At the ML-r2SCAN with HSE06's shift level, melt-quenched amorphous indium zinc titanium oxide (In$_{0.56}$Zn$_{0.23}$Ti$_{0.21}$O$_{1.49}$) (remark: a learned potential made the glass; this method failed a lab check) shows a predicted optical band gap (Tauc) of 2.91 eV.
According to ML-DD-RSH-CAM, a vacant Se site in PdK$_{2}$Se$_{2}$ (#71) (remark: further charges may be stable) has an ε(1+/0) − E$_{v}$ of 0.90 eV.
At the ML-HSE06 level, Sn$_{2}$Cu$_{2}$Ga$_{9}$Sr$_{4}$Ge$_{7}$ (#115) shows a predicted band-gap energy of 0.00 eV.
At the ML-r²SCAN level, the (101) face of Zn$_{4}$Ni (#87) shows a work function of 4.23 eV.
At the ML-r²SCAN level, Ag2W2O5 (Pmma) shows a formation energy per atom of -1.53 eV/atom.
According to ML-r2SCAN+rVV10, melt-quenched amorphous silicon yttrium aluminum oxide (Si$_{0.58}$Y$_{0.25}$Al$_{0.17}$O$_{1.79}$) (remark: a learned potential made the glass) has a tensile modulus of 85 GPa.
According to ML-r2SCAN with HSE06's shift, amorphous Ta65Ba16La13Ge6 oxide (remark: a learned potential made the glass; this method failed a lab check) has a predicted optical band gap (Tauc) of 4.91 eV.
According to ML-r²SCAN, La$_{2}$Ba$_{2}$Se$_{5}$ (#62) has a shear modulus G of 21.2 GPa.